compound & space group & case & functional & remark & result \\
\hline
ordered BW$_{0.0625}$Mo$_{0.9375}$O$_{3}$($\bar{2}$12) slab & P$\bar{1}$, No. 2 & - & ML-r2SCAN+U & - & surface energy 1.30 J/m2 \\
HfYCu$_{3}$ & Cmcm, No. 63 & - & ML-r²SCAN & - & plasma frequency 3.63 eV \\
ScAl$_{3}$(100) [Pm$\bar{3}$m]/MgF$_{2}$(100) [P4$_{2}$/mnm] stack, fit 2 & - & - & ML-r2SCAN+rVV10 & this method failed a lab check & work of separation 0.58 J/m² \\
Ir(111)/single-layer phosphorene junction & - & - & ML-r2SCAN+rVV10 & - & unrelaxed work of separation 3.42 J/m² \\
YSiP$_{3}$ & Pna2$_{1}$, No. 33 & - & ML-r²SCAN & - & hole mass 0.87 m_e \\
Ba$_{12}$YMg$_{3}$Al$_{32}$ & R3m, No. 160 & Vac$_{\mathrm{Al}}$[0], Al-rich & ML-GGA-PBEsol & - & formation energy 0.65 eV \\
Ti-doped Ta at 700 K & - & - & ML-r²SCAN & - & free energy of segregation to grain boundaries -0.40 eV \\
glassy SiAlLaON (22.9 at.% Si, 15.3 at.% Al, 2 at.% La, 35.9 at.% O and 23.9 at.% N) & - & - & ML-r²SCAN & a learned potential made the glass & formation energy -2.23 eV/atom \\